Ag2MgF5 [No. 60]
functional: ML-DFT-r2SCAN
ΔE_f: -2.18 eV atom⁻¹

NiPSe [No. 14]
functional: ML-DFT-r2SCAN
ΔE_f: -0.31 eV atom⁻¹

Ba3Ag4As4 [P4/n]
functional: ML-r²SCAN+rVV10
ΔE_f: -0.77 eV atom⁻¹

Nd4Sc2BeCo3O16 [No. 143]
functional: ML-r²SCAN+U
ΔE_f: -2.78 eV atom⁻¹